# Approximate values from a learned model for real and hypothetical materials (not first-principles results)

compound & symmetry & case & method & remark & result \\
\hline
Ag2BeGeS4 & I-4 & Dy on Ag's site, in the growth that favours it most & ML-r2SCAN with HSE06 band edges & further charges may be stable & defect formation energy with E$_{F}$ halfway between the VBM and CBM 2.46 eV \\
Pt$_{3}$Fe/amorphous SiO$_{2}$ stack & - & - & ML-r²SCAN & a learned potential made the glass; this method failed a lab check & metal gate effective work function 4.99 eV \\
tetragonal Sr$_{3}$Y$_{2}$O$_{6}$ & I4/mmm & - & ML-r²SCAN & - & m$_{e}$* 0.64 m_e \\
AsSbSe glass (atomic ratio As:Sb:Se = 31:17:52) & - & - & ML-r2SCAN with HSE06's shift & a learned potential made the glass; this method failed a lab check & predicted Tauc gap 1.35 eV \\
non-crystalline CoNbP (atomic ratio Co:Nb:P = 77:14:9) & - & - & ML-r²SCAN & a learned potential made the glass; the modulus is about 15% above a fully relaxed glass's & Young's modulus E 162 GPa \\
tetragonal Bi$_{2}$ZrO$_{4}$Se & P4/mmm & - & ML-r2SCAN, without spin-orbit coupling, averaged at 300 K, over all directions & - & average hole effective mass 0.63 m_e \\
KGe3P3 & C2/m & - & ML-r2SCAN+rVV10 & - & m$_{e}$* 0.50 m_e \\
tetragonal Zn$_{3}$Cd$_{4}$Ge$_{6}$As$_{2}$O$_{22}$ & I$\bar{4}$ & - & ML-r²SCAN & - & static relative permittivity 12.8 \\